Machine-learning estimates for real and hypothetical materials (not calculations)

With ML-r2SCAN+rVV10, we obtain for cadmium(0001) on TiSi-ended Mn5Si3-structured pentatitanium trisilicide (10−11) (remark: this method failed a lab check) a work of separation of 1.9 J/m². Calculations on thallium(0001) on Al-ended 211 MAX-structured Ta2AlC(0001) with ML-r2SCAN+rVV10 (remark: this method failed a lab check) yield a work of separation of 1.5 J/m².